# ML estimates (not first-principles results)

crystal & space group & case & method & remark & result \\
\hline
BeAlO(PO4) & Pnma & - & ML-DFT (r2SCAN) & without LO-TO splitting & highest zone-center phonon 1273 cm-1 \\
RbLi(NO3)2 & Pm & - & ML-DFT (r2SCAN) & - & shear modulus 8 GPa \\
Sr2AsO3N & Pnma & Sb on Sr's site & ML-r2SCAN with HSE06 band edges & further charges may be stable & transition level above valence band (0/-1) 3.1 eV \\
Cs2KGd3H2Br10 & Pmn2_1 & (010) facet & ML-r2SCAN+rVV10 & - & surface energy 0.2 J/m2 \\
MoSn2 & Fddd & (301) facet & ML-DFT (r2SCAN) & - & surface energy 1.1 J/m2 \\
Si2O3Se & Ima2 & (001) facet & ML-DFT (r2SCAN) & - & ionization potential 6.6 eV \\
Sr3Fe3N5 & P-1 & - & ML-hybrid DFT (HSE06) & - & electronic permittivity 7.1 \\
NaTa6Te8 & P-3 & - & ML-r2SCAN+rVV10 & - & bulk modulus 79 GPa \\